Machine-learning estimates, not calculations

Within surrogate HSE06, the Ni_Hf-Sn_Hf complex in m-HfO2 is found to have a binding energy of the complex formed via Ni_Hf(-2) + Sn_Hf(0) → Ni_Hf–Sn_Hf(-2) of 0.15 eV.